crystal  space group  system  method  result
MgGa2Te4  I-4  -  ML-HSE06+D3  formation energy per atom -0.56 eV per atom
SrRuO3 (monostrontium ruthenate)  Pm-3m  (310) face  ML-r2SCAN  surface energy σ 1.39 J/m2